About these data: all values are estimated by a machine-learned model of the named method and are neither calculated nor measured. Some random noise has been added.

In the case of one S atom in an interstitial position as a nearest neighbour of Sb on a host lattice site in silicon (remark: all defects neutral), the binding energy from ML-predicted HSE06 is 0.92 eV.
In ML-predicted HSE06, the defect-pair binding energy associated with Al substituting for Si immediately neighbouring Au at a site normally held by Si in silicon (remark: all defects neutral) is about 0.77 eV.
The table lists the ML-predicted r2SCAN+rVV10 relaxed adhesion energy (work per area to split the interface, minimized over which surface keeps the impurity) for an interface holding 1.0e15 F atoms per square centimetre between Mo(110) and ZrO2(210) (polar orthorhombic hafnia structure) (remark: this method failed a lab check: a work of adhesion's change between two substrates) as 1.61 J/m².
System: Pt(001)/Si3N4(0001) (β-silicon nitride structure) with 6.7 atoms/nm² of F between film and substrate (remark: this method failed its lab check); functional: ML-predicted r2SCAN+rVV10; relaxed work of separation: about 1.37 J/m2.
Note that the ML-predicted r2SCAN interface segregation energy (referenced to the dopant inside the semiconductor, negative if the best interface site attracts it) for the W_i defect at the plane of contact between Pt2Ge and Si(111) (remark: an idealized interface) is -1.3 eV.
What does ML-predicted r2SCAN+rVV10 give for the relaxed work of adhesion of Sn(100) in contact with BaO(001) (rock salt structure) across an interface containing a sheet density of 1.3e15 Mn atoms per cm² (remark: this method failed a lab check: a work of adhesion's change between two substrates)? 1.7 J/m2.
Property: pair binding energy; system: Pt substituting for Si directly beside one S atom in an interstitial position in SiGe, ordered as zinc blende (the real alloy is random) (remark: all defects neutral); ML-predicted HSE06 value: 0.52 eV.
Note on C (Fd-3m) with substitutional Ti on the C site sitting right next to a single vacancy: pair stabilization energy (energy saved by combining two neutral defects into a neutral complex) with ML-predicted HSE06 is 7.5 eV.
Estimated segregation energy (dopant energy at the best interface site minus that inside the semiconductor) for the P_Si substitutional defect at the interface of Si(111) with an overlayer of NbO (remark: an idealized interface) (ML-predicted r2SCAN): -2.0 eV.
For Al(111)/B-ended aluminium diboride-type ZrB2(0001) with C at an areal density of 3.3 nm^-2 between film and substrate (remark: not checked against measurements), the relaxed separation energy per unit area expected from ML-predicted r2SCAN is 2.3 J/m².
The ML-predicted HSE06 prediction for the defect-defect binding energy of a defect pair in La2O3 (P-3m1) with the Al interstitial next to a single Zr atom replacing La (remark: all defects neutral) is 0.33 eV.
